Machine-learning estimates, not calculations

| Crystal | Method | Remark | Work of separation [J/m²] |
|---|---|---|---|
| orthorhombic VB(010) grown on zircon-type HfSiO₄(110) | ML-predicted r²SCAN+rVV10 | this method failed a lab check: work of separation | 1.97 |
| Pb(001)/VSi-ended V₃Si(001) | ML-predicted r²SCAN+rVV10 | this method has passed no lab check, and failed one on pairs that react | 2.01 |
| L10 NbIr(100) grown on cubic GaAs(100) | ML-predicted r²SCAN+rVV10 | this method failed a lab check: work of separation | 3.17 |
| Pnma Co2Si(101) on Pm-3m TiRe(111) | ML-predicted r²SCAN+rVV10 | - | 5.23 |
| Pnma YCuS2(001) on P-3m1 La2O2S(0001) | ML-predicted r²SCAN+rVV10 | - | 0.62 |
| orthorhombic HfSi(210) grown on rhombohedral BaTiF₆(10-10) | ML-predicted r²SCAN+rVV10 | this method failed a lab check: work of separation | 0.67 |
| orthorhombic RuSb₂(110) grown on trigonal Er₂O₂Se(01-11) | ML-predicted r²SCAN+rVV10 | - | 0.47 |
| I4/mmm Ba3In2O6(001) on Fm-3m PbSe(100) | ML-predicted r²SCAN+rVV10 | - | 1.15 |
| Pm-3m PrMg(111) on P42/mnm TaO2(100) | ML-predicted r²SCAN+rVV10 | - | 2.66 |
| cubic LuMg(110) grown on cubic Rb₂SnCl₆(110) | ML-predicted r²SCAN+rVV10 | this method failed a lab check: work of separation | 1.55 |
| monoclinic TiS₃(001) grown on SiO₂(100) (P4₁2₁2) | ML-predicted r²SCAN+rVV10 | - | 0.79 |
| tetragonal MoO₂(101) grown on rhombohedral Ga₂O₃(0001) | ML-predicted r²SCAN+rVV10 | this method failed a lab check: work of separation | 1.36 |
| perovskite Ti₃AlC(100) grown on orthorhombic LaRh(001) | ML-predicted r²SCAN+rVV10 | - | 2.64 |
| I41/amd Sn(110) on I41/amd LuPO4(100) | ML-predicted r²SCAN+rVV10 | this method failed a lab check: work of separation | 0.44 |
| rutile RuO₂(100) grown on orthorhombic Cu₂SnTe₃(121) | ML-predicted r²SCAN+rVV10 | - | 0.94 |
| tetragonal Mn₂Au(001) grown on rhombohedral CrI₃(0001) | ML-predicted r²SCAN+rVV10 | this method failed a lab check: work of separation | 0.89 |